Estimates from a network trained on simulations for possibly hypothetical materials (not calculations).

Task: estimate the ML-r2SCAN+rVV10 result for orthorhombic CuHgTeBr (Pmma).
Answer: κ_ph,min 0.30 W/(m K)

Task: estimate the ML-DFT-r2SCAN result for rhombohedral YMgPO (R-3m).
Answer: κ_ph,min 1.2 W/(m K)

Q: What does ML-DFT-r2SCAN give for Ti4TaZn3 (I4/mmm) (remark: probably metallic, and in good metals electrons carry most of the heat)?
A: The κ_ph,min is 0.9 W/(m K).

Q: What does ML-DFT-r2SCAN give for tetragonal lanthanum tin silicide La2SnSi2 (P4/mbm) (remark: probably metallic, and in good metals electrons carry most of the heat)?
A: The κ_ph,min is 0.55 W/(m K).